{"compound": "FeScTeO6", "space_group": "P-31c, no. 163", "method": "ML-r2SCAN+U and HSE06", "electronic dielectric constant": 4.47}
{"compound": "interface of ZnSe with AlGaAs (Al fraction 0.125) grown on GaP(001)", "method": "ML-HSE06 + spin-orbit coupling", "remark": "this method failed a lab check", "conduction band lineup (Al0.125Ga0.875As measured from ZnSe) [eV]": 0.06}
{"compound": "Ni2CuSrO4", "space_group": "P4/mmm, no. 123", "method": "ML-r2SCAN and HSE06", "ε_s": 12.1}
{"compound": "Ga3Ni4PtAu", "space_group": "Fmm2, no. 42", "method": "ML-r²SCAN", "predicted E_g [eV]": 0.00}
{"compound": "interface of Hg0.1875Zn0.8125S0.375Te0.625 with AlP grown on InP(001)", "method": "ML-HSE06 + spin-orbit coupling", "remark": "this method failed a lab check", "valence band lineup (Hg0.1875Zn0.8125S0.375Te0.625 measured from AlP) [eV]": 0.43}
{"compound": "Mg3Mo on amorphous HfO2", "method": "ML-r²SCAN", "remark": "a learned potential made the glass", "work of separation W_sep without relaxation [J/m2]": 1.92}
{"compound": "Rb4SnBr6", "space_group": "Cm", "method": "ML-r2SCAN+rVV10", "average electron effective mass [m_e]": 1.27}
{"compound": "BaAg2Al2", "space_group": "I4/mmm", "system": "neutral Ba vacancy, Ba-rich", "method": "ML-r²SCAN", "defect formation energy [eV]": 3.16}